Estimates from a network trained on simulations for known or invented materials.

When Ca4Zn3F14 [P-62m] is calculated with ML-r2SCAN meta-GGA, the electron effective mass including polaronic renormalisation is 1.81 mₑ.
When KNaO6Tc2 [P4/mmm, no. 123] is calculated with ML-r2SCAN meta-GGA, the CIELAB lightness L* is 63.8.
When Pd4Sc3Y [R-3m, no. 166] is calculated with ML-r2SCAN meta-GGA, the λ × ρ_0 is 10.6 ×10⁻¹⁶ Ω m².
When AlIrMnPt [I-4m2, no. 119] is calculated with ML-r2SCAN meta-GGA, the imaginary dielectric function ε_2(633 nm) is 30.4.
We ran ML-r2SCAN+U on FeH4InO [Amm2, no. 38] and found that its net magnetic moment μ is 0.000 μB per atom.
When a neutral missing Hf atom (V_Hf) in HfLi2MnO4 [P4_1, no. 76] (Hf-rich) is calculated with ML-r2SCAN+U, the total magnetic moment change ΔM is 1.83 μ_B.
We ran ML-r2SCAN meta-GGA on Mo2CoAl3 [P63/mmc] and found that its reflectance (λ = 633 nm) is 53.8 %.
When Ga2H8Mg [P1, no. 1] is calculated with ML-HSE06 hybrid DFT, the estimated smallest direct gap is 5.79 eV.